However they are worded, all statements below give machine-learned estimates of the named method's results, not calculations or measurements. Some random noise has been added.

ML-r2SCAN puts the best-site segregation energy for Al on a host lattice site where Pt (fcc) meets Ge(111) (remark: an idealized interface) at -1.5 eV.
Estimated segregation energy (final minus initial energy as the dopant leaves the semiconductor interior for the best interface site) for the Mo interstitial at the interface of Si(110) with an overlayer of NbB2 (remark: an idealized interface) (ML-r2SCAN): about -1.3 eV.
The segregation energy (negative when the best interface site is more stable than a site inside the semiconductor) for interstitial O at an interface site in the Ti5Sn3 (relaxed from COD 1541129)/Si(111) stack (remark: an idealized interface), according to ML-r2SCAN, is about -0.6 eV.
Evaluating the best-site segregation energy (interface minus semiconductor interior) for an interstitial Ta atom where Cr3Ga meets Si(110) (remark: an idealized interface) with ML-r2SCAN gives -3.27 eV.
Method: ML-r2SCAN; property: segregation energy (minimum dopant energy over interface sites minus its energy within the semiconductor); structure: substitutional Ge at the Si(001) face beneath a layer of Cu (remark: an idealized interface); value: -0.3 eV.
We report the ML-r2SCAN best-site segregation energy (interface minus semiconductor interior) for Bi at a site normally held by Si in the interfacial region of Rh2Ge/SiGe(001) (remark: an idealized interface) as -1.4 eV.
Going by ML-r2SCAN, the bulk-to-interface segregation energy for Ga substituting for Ge at the interface that Ge(110) forms with Be (remark: an idealized interface) should be -0.4 eV.
System: an extra Pt atom between lattice sites where SrSi meets SiGe(110) (remark: an idealized interface); functional: ML-r2SCAN; segregation energy per dopant atom: -2.7 eV.
